ML-r2SCAN shifted to the HSE06 gap gives YTa₃O₉ (P1̄) a birefringence in the long-wavelength limit of 0.078.
ML-r2SCAN+rVV10 predicts that GaGeS₃ (P3̄1m) has a valence-band hole effective mass within the ab plane of 1.80 m₀.
ML-r2SCAN+rVV10 gives glassy Ag–Ge–Te (3 at.% Ag, 21 at.% Ge and 76 at.% Te) (remark: a learned potential made the glass) a mean number of nearest neighbours of 2.7.
ML-r²SCAN predicts that TiRh3Fe8 (P3m1) has a current spin polarization of 42 %.
ML-r²SCAN predicts that Zr₃CN₂ (C2/m) has a Pugh ratio (K/G) of 1.44.
ML-r²SCAN gives Y3Sc4In6Ga7 (Pmm2) a 66 component of the elastic stiffness tensor in Voigt notation of 51.5 GPa.
ML-r2SCAN+rVV10 predicts that Tl(101̄0) (P6₃/mmc)/TiSi₂(010) (Fddd) has a contact potential of -0.78 eV.
ML-r²SCAN gives Sc₄Ru₃Pm (P4/mmm) a 550 nm reflectance of 46.9 %.